Machine-learning estimates, not calculations

At the ML-predicted HSE06 level, a nearest-neighbor pair of B in place of one C atom and Ag substituting for Si in 4H-SiC shows an energy gain upon Ag_Si(-2) + B_C(-1) → Ag_Si–B_C(-3) of -0.48 eV.
According to estimated HSE06 hybrid DFT, vanadium interstitial migration in monoclinic hafnium oxide (q = +2) has a migration barrier of 2.91 eV.